Estimated by a model fitted to DFT

surrogate HSE06 predicts that the Cd_Al-Cd_Al pair in alpha-Al2O3 (remark: shallow levels aren't counted) has a +1/0 ionization level above the VBM of 0.51 eV. surrogate HSE06 gives Lu at a site normally held by Hf directly beside a vacant Hf site in monoclinic HfO2 (P21/c) a binding energy (positive if they attract) (Lu_Hf(-1) + v_Hf(-4) → Lu_Hf–v_Hf(-5)) of -0.67 eV. surrogate HSE06 gives Te on C's site next to a vacancy of Si in 4H-SiC a fixed-charge binding energy for Te_C(0) + v_Si(-2) → Te_C–v_Si(-2) of 5.78 eV. surrogate HSE06 predicts that a Ni_i interstitial beside In at a Ga site in hexagonal GaN has a reaction energy gain for In_Ga(0) + Ni_i(+1) → In_Ga–Ni_i(+1) of 0.05 eV. ML-estimated HSE06 predicts that the C_B-Fe_i complex in cubic BN has a pair binding energy for a Fermi level at the conduction band's bottom of 1.97 eV. ML-predicted HSE06 predicts that the Ni_Al-Sn_Al pair in wurtzite AlN (remark: shallow levels aren't counted) has a -1/-2 thermodynamic level (from VBM) of 4.98 eV. ML-predicted HSE06 gives Ca on Zr's site next to N on O's site in HfZrO4 (Pc) (an ordered alloy) (remark: shallow levels aren't counted) a transition level above valence band (+1/0) of 2.16 eV. estimated HSE06 predicts that As on Si's site next to interstitial Fe in alpha-quartz SiO2 (P3221) has a fixed-charge binding energy (q = +1) of 1.64 eV. ML-r2SCAN predicts that interstitially diffusing Ag [+2] in GeO2 (α-quartz) has a migration enthalpy of 0.25 eV. surrogate HSE06 gives the nearest-neighbour pair of the Mg_Sn substitutional defect and substitutional Y on the Sn site in rutile SnO2 (remark: shallow levels aren't counted) a +1/0 level, VBM-referenced of 0.36 eV. ML-predicted HSE06 predicts that a complex of a Fe atom at an interstitial site and a Fe interstitial in diamond cubic Si has a binding energy for Fe_i(0) + Fe_i(0) → Fe_i–Fe_i(0) of 0.35 eV.